Fm-3m ThP(100) on top of P-62m SrP(10-10); ML-r2SCAN+rVV10 with HSE06 band edges (remark: this method failed a lab check); Schottky barrier Φ$_n$: 0.23 eV
P6$_3$/mmc Os(0001) on top of P-3m1 La$_2$O$_3$(0001), coincidence cell 3; ML-r2SCAN+rVV10 with HSE06 band edges (remark: this method failed a lab check); Schottky barrier Φ$_n$: 2.46 eV
Pnma Ni2Ge(001) on Fddd Sc2S3(001); ML-r2SCAN+rVV10 with HSE06 band edges (remark: this method failed a lab check); Schottky barrier Φ$_n$: 0.34 eV
P4/nmm Ta2Se(001) on F-43m AlSb(110); ML-r2SCAN+rVV10 with HSE06 band edges (remark: this method failed a lab check); Schottky barrier Φ$_n$: 0.64 eV
I4/mmm Pt$_2$Si(112) on top of Pa-3 RuS$_2$(100); ML-r2SCAN+rVV10 with HSE06 band edges (remark: this method failed a lab check); Schottky barrier Φ$_n$: 0.27 eV
Cmcm Fe3Al2Si4(001) on P-4m2 InGaAs2(100) [zincblende (110)]; ML-r2SCAN+rVV10 with HSE06 band edges (remark: this method failed a lab check); Schottky barrier Φ$_n$: 0.11 eV
P4/nmm InBi(001) on F-43m BP(110); ML-r2SCAN+rVV10 with HSE06 band edges (remark: this method failed a lab check); Schottky barrier Φ$_n$: 1.29 eV
I4/mcm Ta$_2$Ni(110) on top of P-43m Cu$_3$TaSe$_4$(100); ML-r2SCAN+rVV10 with HSE06 band edges (remark: this method failed a lab check); Schottky barrier Φ$_n$: 1.02 eV